Learned estimates of DFT results for known or invented materials

We ran ML-r²SCAN with HSE06 band edges on F-terminated diamond (111) contacted by TiCu2Al (remark: this method failed a lab check) and found that its Schottky barrier to the conduction band is 0.64 eV.
We ran ML-r²SCAN+rVV10 on Sr2SnGeS4(001) surface (Cm, No. 8) (from the bulk band edges) and found that its VBM depth below vacuum is 4.54 eV.
When Hf2MnSn2O8 (Cmce, No. 64) is calculated with ML-DFT-HSE06, the ε_inf is 4.35.
We ran ML-DFT-HSE06 on Ce2AlN (P63/mmc) and found that its E_form is -0.86 eV/atom.
We ran ML-DFT-r2SCAN on NiTa/amorphous HfO2, interfacial oxygen 2 nm⁻² (remark: a learned potential made the glass; this method failed a lab check) and found that its EWF is 4.06 eV.
When CoGa4N5 (P3m1) is calculated with ML-r²SCAN, quasi-harmonic to first order, the r²SCAN orientation-averaged coefficient of linear thermal expansion at 300 K is 4.1 10⁻⁶/K.
When the (10-17) surface of Cs4Y4Ni3S10 (R-3m) is calculated with ML-DFT-r2SCAN, the electron work function is 3.33 eV.
When Ag2ZrTe3(40-1) surface (C2/m, No. 12) (from the bulk band edges) is calculated with ML-r²SCAN+rVV10, the VBM depth below vacuum is 5.03 eV.
When R3c BiFeO3(11-20) on P42/mnm ZnF2(100) is calculated with ML-r²SCAN+rVV10 (remark: this method failed a lab check), the work of separation is 1.75 J/m².
We ran ML-DFT-r2SCAN on an amorphous SiO2/HfO2 stack with an oxide layer whose cations are 50% calcium and 50% lanthanum (remark: a learned potential made the glass; this method failed a lab check; the HfO2 is largely crystalline) and found that its ΔV_th is -0.789 V.
We ran ML-RPBE on G-phase Zr6Ni16Si7(110) surface and found that its adsorption energy of atomic carbon at the GGA-RPBE level is 1.01 eV.
We ran ML-DFT-r2SCAN on La6Ru2N (P2_1/c, No. 14) and found that its E_form is -0.53 eV/atom.
When amorphous Ge55As17Te28 is calculated with ML-r²SCAN+rVV10 (remark: a learned potential made the glass), the Young's modulus (Y) is 41.3 GPa.
We ran ML-r²SCAN+rVV10 with HSE06 band edges on AgMg (110) on a layered boron nitride-structured BN (0001) substrate and found that its Schottky barrier to the conduction band is 2.83 eV.
When Na4LiAgAl2F12 (R3, No. 146) is calculated with ML-TASK, the predicted band gap is 6.12 eV.
When amorphous Al58Mg30La6Si6 oxide is calculated with an ML model of a learned potential, the mass density is 3.16 g/cm³.
We ran ML-r²SCAN with HSE06 band edges on InAlAs2 (001) contacted by YAg (remark: this method failed a lab check) and found that its Schottky barrier to the conduction band is 0.17 eV.
We ran ML-r²SCAN with HSE06 band edges on ZnTe (001) contacted by Zr6FeAl2 (remark: this method failed a lab check) and found that its Schottky barrier to the conduction band is 1.11 eV.
When the amorphous Ga0.9Zn0.1O1.45/Si interface is calculated with ML-r²SCAN with hybrid band edges (remark: a learned potential made the glass; this method failed a lab check), the ΔE_c (Ga0.9Zn0.1O1.45 minus Si) is -0.62 eV.
We ran ML-PBEsol + spin-orbit coupling on Y3Bi (Pm-3n) and found that its electron-phonon resistivity at 300 K is 76 micro-ohm cm.
When a β-AlGaO3/β-Al0.75In0.25GaO3 heterostructure grown on β-Al0.25Ga1.75O3(001) is calculated with an ML model of a dielectric-dependent hybrid + spin-orbit coupling (remark: this method failed a lab check), the conduction band discontinuity ΔE_c (positive if higher in β-Al0.75In0.25GaO3) is -0.50 eV.
When a Ga atom occupying a Cd lattice site in CdAl2Se4 (I-4, No. 82) is calculated with ML-r²SCAN+rVV10 with HSE06 band edges (remark: further charges may be stable), the (+1/0) thermodynamic transition level above the valence band edge is 2.58 eV.
We ran ML-r²SCAN+rVV10 on non-crystalline Si0.73Ti0.27O0.58N0.95 (remark: a learned potential made the glass) and found that its mass density is 3.15 g/cm³.
When Er2Ga6Sn7Rh12Au8 (P-6, No. 174) is calculated with ML-DFT-r2SCAN, the bulk modulus B_0 is 145 GPa.
When CsMg2AlTe4 (P3221) is calculated with ML-HSE06+D3, the E_form is -0.95 eV/atom.
We ran ML-DFT-HSE06 on NaSnO(PO4) (Pna21) and found that its predicted band gap is 5.09 eV.
When CoAg3 (Pm-3m) is calculated with ML-DFT-r2SCAN, the mean linear CTE at 300 K is 19.0 10⁻⁶/K.
When amorphous As60Ge23Bi10In7 oxide is calculated with ML-r²SCAN+rVV10 (remark: a learned potential made the glass), the Young's modulus (Y) is 48.3 GPa.
When non-crystalline SiO2–Ta2O5 (81.7 mol% SiO2, 18.3 mol% Ta2O5) is calculated with ML-DFT-r2SCAN (remark: a learned potential made the glass), the E_form is -2.93 eV/atom.
When tetragonal KrF2 (101)/tetragonal Ga2AsP (001) [zincblende (100)] is calculated with ML-r²SCAN+rVV10 (remark: this method failed a lab check), the work of separation is 2.49 J/m².
When Hf2AgGe (Amm2, No. 38) is calculated with ML-DFT-r2SCAN, the bulk modulus B_0 is 134 GPa.
We ran ML-DFT-r2SCAN on K3Bi2CuS5 (P2/c, No. 13) and found that its optical dielectric constant calculated with r2SCAN is 6.72.